CsKP2H4C2O2 (space group Pnma) | ML-GW (G0W0@r2SCAN) | estimated band gap E_g 7.3 eV
Ca0.5Ba0.5TiO3/CaHfO3, coherently strained to (001)-oriented PbSnO3 | an ML model of a dielectric-dependent hybrid+SOC (remark: this method failed a lab check) | band offset VBM(Ba0.5Ca0.5TiO3) − VBM(CaHfO3) 0.8 eV
β-Ga1.75Al0.25O3/β-Al0.75In0.5Ga0.75O3, coherently strained to (−201)-oriented β-Al1.25Ga0.75O3 | an ML model of a dielectric-dependent hybrid+SOC (remark: this method failed a lab check) | band offset VBM(β-Al0.25Ga1.75O3) − VBM(β-Al0.75In0.5Ga0.75O3) -0.4 eV
Ti2AsSe6 (space group C2/m, no. 12) | ML-r2SCAN+rVV10 | shear modulus G 17 GPa
NiAl/4H-SiC(0001) stack | ML-r2SCAN with HSE06 band edges (remark: this method failed a lab check) | n-type SBH 1.3 eV
GaCo3Cu3B (space group Pnma, no. 62) | ML-r2SCAN meta-GGA | intrinsic resistivity at 300 K 26 μΩ cm
glassy silicon tantalum oxide (Ta/(Si+Ta) = 0.04) | ML-r2SCAN+rVV10 (remark: a learned potential made the glass) | Young's modulus of elasticity 67 GPa
GaNi gate electrode on a-ZrO2 | ML-r2SCAN meta-GGA (remark: a learned potential made the glass) | unrelaxed work of separation 1.0 J/m2
DyAgO2 (space group R-3m, no. 166) | ML-r2SCAN meta-GGA | optical dielectric constant calculated with r2SCAN 4.6
NiZr11Se16 (space group C2/m, no. 12) | ML-r2SCAN meta-GGA | estimated band gap E_g 0.0 eV
CaScAgSeS2 (space group Pnma), (001) surface | ML-r2SCAN meta-GGA | ionisation energy 5.5 eV
amorphous Mg68Hf32 oxynitride with 75% N | ML-r2SCAN+rVV10 (remark: a learned potential made the glass) | Young's modulus of elasticity 137 GPa